Estimated by a model fitted to DFT

Mo(110)/CaTe(100); ML-estimated r²SCAN+rVV10 (remark: this method failed a lab check: work of separation); work of separation 1.43 J/m²